# Machine-learning estimates (not simulated directly)

We ran ML-r2SCAN+rVV10 with HSE06 band edges on Fm-3m TiN(100) on P63/mmc GaSe(0001) (remark: this method failed a lab check) and found that its n-type SBH is 0.00 eV.
We ran ML-r2SCAN+rVV10 with HSE06 band edges on cubic Cu₃TaS₄(100) contacted by trigonal PtSe₂(0001), fit 2 (remark: this method failed a lab check) and found that its n-type SBH is 1.95 eV.
When P-421c Pd4Se(001) on F-43m GaAs(110) is calculated with ML-r2SCAN+rVV10 with HSE06 band edges (remark: this method failed a lab check), the n-type SBH is 0.77 eV.
When orthorhombic Bi₂S₃(100) contacted by cubic ScAl₃(100) is calculated with ML-r2SCAN+rVV10 with HSE06 band edges (remark: this method failed a lab check), the n-type SBH is -0.12 eV.